Machine-learning estimates, not calculations

| Formula | System | Method | Result |
|---|---|---|---|
| HfO2 | P on O moving with a neighbouring V_O in charge state -1, monoclinic | surrogate r2SCAN | hopping barrier for long-range diffusion 3.22 eV |
| SiC | Hf on the Si site paired with a Si vacancy in the -1 charge state, 3C | ML-r2SCAN | energy barrier for diffusion (excluding formation) 4.21 eV |